Surrogate-model predictions

Task: estimate the ML-predicted r2SCAN+rVV10 result for Pm-3m LaPd3 (111) on Imma MgB7 (001) (remark: this method failed a lab check: work of separation).
Answer: work of separation 3 J m⁻²

Task: estimate the ML-predicted r2SCAN+rVV10 result for I-4 Ti3Ge (110) on P63mc CdSe (11-20) (remark: this method failed a lab check: work of separation).
Answer: work of separation 1.65 J m⁻²

Q: What does ML-predicted r2SCAN+rVV10 give for Pm-3n V3Sn (100) on P-3m1 Co2AlSi2 (11-20)?
A: The work of separation is 3.37 J m⁻².

Task: estimate the ML-predicted r2SCAN+rVV10 result for P-421m BaS3 (001) on I4/mmm Ba2HfS4 (001).
Answer: work of separation 0.36 J m⁻²